Estimates from a network trained on simulations for known or invented materials:

| crystal | theory | remark | result |
|---|---|---|---|
| Ta0.7La0.3O2.2 on top of GaN | ML-r2SCAN with hybrid band edges | a learned potential made the glass; this method failed a lab check | conduction band offset (CBO, Ta0.7La0.3O2.2 relative to GaN) 1.59 eV |
| amorphous Zn0.6Ti0.4O1.4 on GaN | ML-r2SCAN with hybrid band edges | a learned potential made the glass; this method failed a lab check | conduction band offset (CBO, Zn0.6Ti0.4O1.4 relative to GaN) 0.93 eV |
| amorphous Er0.9Al0.1O1.09N0.27 on Si | ML-r2SCAN with hybrid band edges | a learned potential made the glass; this method failed a lab check; 4f levels left out | conduction band offset (CBO, Er0.9Al0.1O1.09N0.27 relative to Si) 1.38 eV |
| amorphous Nb0.8Pr0.2O2.3 on GaN | ML-r2SCAN with hybrid band edges | a learned potential made the glass; this method failed a lab check; 4f levels left out | conduction band offset (CBO, Nb0.8Pr0.2O2.3 relative to GaN) 1.02 eV |
| Sc2O3 on top of InSb | ML-r2SCAN with hybrid band edges | a learned potential made the glass; this method failed a lab check | conduction band offset (CBO, Sc2O3 relative to InSb) 3.16 eV |
| Si0.2Hf0.8O2 on top of single-layer MoTe2 | ML-r2SCAN with hybrid band edges | a learned potential made the glass; this method failed a lab check | conduction band offset (CBO, Hf0.8Si0.2O2 relative to MoTe2) 1.77 eV |
| Si0.6Al0.4O1.54N0.17 on top of GaN | ML-r2SCAN with hybrid band edges | a learned potential made the glass; this method failed a lab check | conduction band offset (CBO, Si0.6Al0.4O1.54N0.17 relative to GaN) 3.57 eV |
| DyGaO3 on top of single-layer MoS2 | ML-r2SCAN with hybrid band edges | a learned potential made the glass; this method failed a lab check; 4f levels left out | conduction band offset (CBO, DyGaO3 relative to MoS2) 2.14 eV |